Surrogate-model predictions

baddeleyite-type HfO2, complex of a single S atom replacing O and Br at a site normally held by O at nearest-neighbour separation by ML-estimated HSE06 => energy lowering upon pairing, Br_O(+1) + S_O(0) → Br_O–S_O(+1) 0.49 eV
tetragonal SrTiO3, Si on O's site next to Te on O's site by estimated HSE06 => reaction energy gain for Si_O(+4) + Te_O(0) → Si_O–Te_O(+4) 0.63 eV
bixbyite In2O3, nearest-neighbour configuration of substitutional S on the O site and the O interstitial by ML-HSE06 => binding energy for S_O(0) + O_i(0) → S_O–O_i(0) 0.95 eV
zinc-blende InP, Re_In substitutional defect and the Cu-on-In substitution on neighbouring sites by ML-HSE06 => binding energy (positive if they attract) (Cu_In(-1) + Re_In(+2) → Cu_In–Re_In(+1)) 0.68 eV
bulk 2H-MoS2, P on the Mo sublattice paired with an extra K atom between lattice sites at nearest-neighbour distance by surrogate HSE06 => binding energy (attraction positive) for P_Mo(-1) + K_i(+1) → P_Mo–K_i(0) 0.71 eV
4H-SiC, first-neighbour pair formed by N on the Si sublattice and Au substituting for C by surrogate HSE06 => binding energy for E_F pinned at mid-gap 2.89 eV
silicon, C_Si-Mn_i complex by surrogate HSE06 => binding energy (positive if they attract) (Fermi level at the conduction band's bottom) 0.19 eV
anatase TiO2, Li_Ti-V_O complex by surrogate HSE06 => binding energy evaluated at the host's own trapped hole's level 0.06 eV
crystalline InGaZnO4, with Ga and Zn ordered in rows, substitutional Ta on the Ga site directly beside Nb occupying one Ga site by ML-HSE06 => charge-neutral pair binding energy -0.63 eV
wurtzite AlN (space group P63mc), complex of Sn substituting for Al and the Co_i defect at nearest-neighbour separation by ML-HSE06 => binding energy when E_F lies at the valence band's top -1.48 eV
rutile GeO2, nearest-neighbour configuration of the Ga-on-Ge substitution and a single Cl atom replacing O by estimated HSE06 => binding energy associated with Cl_O(+1) + Ga_Ge(-1) → Cl_O–Ga_Ge(0) 0.7 eV
hexagonal La2O3, complex of substitutional C on the O sublattice and the La vacancy by ML-HSE06 => charge-conserving binding energy for C_O(-2) + v_La(-3) → C_O–v_La(-5) -0.99 eV
rhombohedral LaAlO3 (space group R-3c), one P atom in place of a host La atom directly beside the Sc_Al substitutional defect by ML-HSE06 => pair binding energy (P_La(-2) + Sc_Al(0) → P_La–Sc_Al(-2)) 0.46 eV
β-Ga2O3 (space group C2/m), Mg on Ga's site next to Mo on Ga's site by surrogate HSE06 => neutral binding energy 2.84 eV
CaF2 (space group Fm-3m), Al on Ca's site next to La on Ca's site by estimated HSE06 => binding energy of the complex formed via Al_Ca(-1) + La_Ca(0) → Al_Ca–La_Ca(-1) 0.56 eV
hexagonal BN, manganese atom occupying a boron site next to selenium replacing a nitrogen atom by ML-predicted HSE06 => complex binding energy for total charge -1 2.06 eV
wurtzite BeO (space group P63mc), nearest-neighbour pair of a single Si atom replacing Be and one S atom in place of a host O atom by ML-HSE06 => binding energy (Fermi level at mid-gap) 0.36 eV
α-quartz SiO2, Sb on Si's site next to a vacancy of O by ML-predicted HSE06 => binding energy for all-neutral constituents 2.5 eV
hexagonal GaN, complex of hafnium replacing a gallium atom and oxygen at a nitrogen site by surrogate HSE06 => binding energy when E_F lies at the conduction band's bottom -0.25 eV
alpha-Al2O3 (space group R-3c), substitutional In on the Al site adjacent to a single N interstitial by estimated HSE06 => pair binding energy at total charge 0 0.11 eV
diamond-cubic Ge (space group Fd-3m), one Li atom in an interstitial position directly beside one Sb atom in place of a host Ge atom by estimated HSE06 => binding energy of the pair in charge state 0 -0.08 eV
Hf0.5Zr0.5O2 in hafnia's polar orthorhombic form, with Hf and Zr in alternate (001) planes, Al on Zr's site next to a vacancy of O by surrogate HSE06 => binding energy (attraction positive) for Al_Zr(-1) + v_O(0) → Al_Zr–v_O(-1) 0.18 eV
zinc-blende GaAs (space group F-43m), complex of a Fe_Ga substitution and a vacant Ga site by surrogate HSE06 => fixed-charge binding energy for Fe_Ga(0) + v_Ga(-2) → Fe_Ga–v_Ga(-2) 0.18 eV
rock-salt MgO, complex of Ga at an O site and interstitial Li by ML-estimated HSE06 => reaction energy gain for Ga_O(0) + Li_i(+1) → Ga_O–Li_i(+1) 0.34 eV
monoclinic ZrO2, C_i-O_i complex by ML-estimated HSE06 => stabilization energy of the pair in C_i(0) + O_i(-2) → C_i–O_i(-2) 0.6 eV
zinc-blende SiGe, nearest-neighbour pair of a single Ge vacancy and substitutional Zn on the Ge site, an ordered alloy by surrogate HSE06 => pair binding energy at total charge -3 0.06 eV
C (space group Fd-3m), Be occupying one C site and one F atom in an interstitial position on neighbouring sites by ML-predicted HSE06 => binding energy of the pair in charge state -1 2.65 eV
zinc-blende ZnS (space group F-43m), complex of Na at a Zn site and Na at a Zn site by ML-estimated HSE06 => binding energy with the Fermi level at mid-gap -0.48 eV
ZrSiO4 (space group I41/amd), P substituting for Si adjacent to substitutional Cl on the O site by ML-estimated HSE06 => energy lowering upon pairing, Cl_O(+1) + P_Si(-1) → Cl_O–P_Si(0) 1.51 eV
CuAu-I ordered InGaAs2, Zr substituting for Ga beside substitutional Fe on the Ga sublattice, an ordered alloy by ML-predicted HSE06 => reaction energy gain for Fe_Ga(0) + Zr_Ga(+1) → Fe_Ga–Zr_Ga(+1) 0.11 eV
rutile SnO2, Ag_Sn substitution paired with an extra, interstitial fluorine atom by estimated HSE06 => binding energy (positive if they attract) (Ag_Sn(+1) + F_i(0) → Ag_Sn–F_i(+1)) 0.63 eV
cubic Y2O3 (space group Ia-3), hafnium substituting for yttrium next to a Zn_Y substitution by ML-estimated HSE06 => binding energy (positive if they attract) (Hf_Y(+1) + Zn_Y(-1) → Hf_Y–Zn_Y(0)) 0.5 eV